formula & space group & functional & remark & result \\
\hline
AlHg$_2$LiS$_4$ & No. 82 & ML-HSE06 & - & estimated bandgap energy 2.4 eV \\
bilayer TaS$_2$I$_2$ & - & ML-r²SCAN+rVV10 & this method failed a lab check & work of separation 0.23 J/m^2 \\
La9Cr2Cu9Si4 & Imm2 & ML-r²SCAN & - & formation energy from the elements -0.3 eV atom⁻¹ \\
R-3m CsICl$_2$ (10-11)/F-43m ZnS (110), coincidence cell 2 & - & ML-r²SCAN+rVV10 & this method failed a lab check & work of separation 0.3 J/m^2 \\